ML-r2SCAN predicts that Cu2Ir3Pt (space group P6/mmm, #191) has an interband contribution to ε_2 at 0.75 eV of 111. ML-r2SCAN gives Cs2In2B2P4O16(OH)2 (space group P-1) an electron-polaron mass m_pol of 1.06 m0. ML-r2SCAN predicts that Au18Ho14La3Mg6Pt6 (space group P6/mmm, #191) has a C33 of 128 GPa. ML-r2SCAN+rVV10 gives WRe2Te4 (space group Pbcn) a ΔE to next CB of 0.01 eV. ML-r2SCAN predicts that CaCu2Zn (space group P63/mmc) has a VLT (10 nm film) of 53.9 %. ML-r2SCAN gives CaInPd2Y (space group P4/nmm, #129) a N(E_F) with SOC of 0.542 per eV per atom. ML-r2SCAN gives PdSn2 (space group Fm-3m, #225) an E_ZPE of 20.2 meV per atom. ML-r2SCAN gives AuC2CuV4 (space group P-6m2, #187) a volume of 11.8 A^3/atom. ML-r2SCAN+rVV10 shifted to the HSE06 gap predicts that BiBrCl6 (space group R-3m) has a direct absorption edge (α = 1 μm⁻¹) of 3.36 eV. ML-r2SCAN+U predicts that CoO6SnSr2 (space group P4/mmm, #123) has a spin polarization P at the Fermi energy of 94 %. ML-r2SCAN gives CoFeMoSb (space group F-43m, #216) an inverse volume compressibility of 196 GPa. ML-r2SCAN predicts that Ce2CuSe (space group Cmcm, #63) has a product of resistivity and electron mean free path along the least favourable axis of 57 ×10⁻¹⁶ Ω m². ML-HSE06 + SOC gives the junction between In0.0625Al0.8125Ga0.125N and AlxGa1−xN (x = 0.125), (0001) orientation, at the in-plane lattice constant of GaN an estimated band gap of the second layer of 3.50 eV. ML-r2SCAN predicts that Ho2O2Zr (space group I4/mmm, #139) has an inverse volume compressibility of 119 GPa. ML-r2SCAN gives C2MoPr2 (space group P4_2/mnm, #136) a reflectance at a wavelength of 633 nm of 48.0 %. ML-r2SCAN predicts that Fe2Hf12S3Si10Sn3 (space group P2_1/m, #11) has a VLT (10 nm film) of 24.1 %. ML-r2SCAN+U gives Ba14BiCr7O46Re7V (space group Fm-3m, #225) a mean vibrational frequency of 320 cm^-1. ML-r2SCAN predicts that Ti4Zn2C3 (space group P-3m1) has a cohesion energy of 5.63 eV atom⁻¹. ML-r2SCAN gives BaGe2NiRu (space group I-4m2, #119) an inverse volume compressibility of 65 GPa. ML-r2SCAN predicts that the (10-10) surface of Cu2GeO4 (space group P-3m1) has an estimated electronic band gap of the surface of 0.40 eV. ML-r2SCAN+rVV10 predicts that P63mc PbI2(0001) [4H polytype] on Fm-3m SrO(100) has an interface dipole Δ of 0.30 eV. ML-r2SCAN gives CuFe9Ni5Ti4Y (space group P1, #1) a product of resistivity and electron mean free path along the least favourable axis of 26.4 ×10⁻¹⁶ Ω m². ML-r2SCAN predicts that Sr3Ga2Si3GeO14 (space group Pmmn) has an electron polaron coupling constant α of 2.62. ML-r2SCAN+rVV10 shifted to the HSE06 gap gives CoGe2O6SeY2 (space group P2_1, #4) an optical absorption coefficient for vertical transitions at a wavelength of 589 nm of 0.0 per μm. ML-HSE06 gives Ge2Na2O6Zn (space group Fdd2, #43) a refractive index n of 1.633. ML-r2SCAN shifted to the HSE06 gap predicts that BaSr2Th2SiS9 (space group P63/mmc) has an optical absorption coefficient for vertical transitions at a wavelength of 589 nm of 0.0 per μm. ML-r2SCAN predicts that Ba5Ga3 (space group P4/ncc, #130) has a C11 of 33 GPa. ML-r2SCAN gives Ag8LaRu4 (space group P-3, #147) an avg. Im ε_inter for λ from 800 to 2500 nm of 48.2. ML-r2SCAN gives Mg3Zn3Si2Ir8 (space group P312) a reflectance at the dip of 46.5 %. ML-r2SCAN predicts that Sc2ZnFeCu2NiPt (space group P3m1) has a cohesion energy of 4.47 eV atom⁻¹. ML-r2SCAN predicts that Nb2Ga3Fe2Ru3 (space group Immm) has a N(E_F) with SOC of 0.370 per eV per atom. ML-r2SCAN gives Lu2Sn2O7 (space group C2/m) a C11 of 203 GPa.